Estimates, from a fitted model

Typical value at room temperature, ML-estimated thermal conductivity κ of rubidium sodium iodide (Rb2NaI3): 0.84 W/(m K)
Typical value at room temperature, ML-estimated thermal conductivity κ of zinc cobalt gallium selenide (Zn0.919Co0.0343Ga0.0147Se): 5.3 W/(m K)
Typical value at room temperature, ML-estimated thermal conductivity κ of LiAs4ClO6 (No. 62): 8.2 W/(m K)
Typical value at room temperature, ML-estimated thermal conductivity κ of Sr0.999P0.001F2.001: 6.8 W/(m K)
Typical value at room temperature, ML-estimated thermal conductivity κ of lithium yttrium erbium fluoride (Li2YErF8): 3.51 W/(m K)
Typical value at room temperature, ML-estimated thermal conductivity κ of Ni21La6Sb2: 5.6 W/(m K)
Typical value at room temperature, ML-estimated thermal conductivity κ of sodium silver indium sulfide (NaAgIn6S10): 2.26 W/(m K)